BLi3O3 (P2_1/c, No. 14), Li-site Al by ML-HSE06 (remark: further charges may be stable) -> E(0/+) - E_VBM 5.26 eV